Neural-network predictions for known or invented materials.

## amorphous H79B11Ge10
ML-DFT (r2SCAN) results
remark: a learned potential made the glass
energy of formation: -0.66 eV/atom